Estimates for ideal, clean interfaces

Compound	Theory	Ideal work of separation (W_sep) [J/m²]
Ccce AuSn4(010) on Pm-3m SmRh(100)	ML-r²SCAN+rVV10	2.77
Hf₃AlN(010) grown on TmTl(110)	ML-r²SCAN+rVV10	2.92
platinum monogermanide (011) grown on tantalum dioxide (100)	ML-r²SCAN+rVV10	0.65
scandium borate (10-14) grown on Sr₂SnS₄(010)	ML-r²SCAN+rVV10	0.56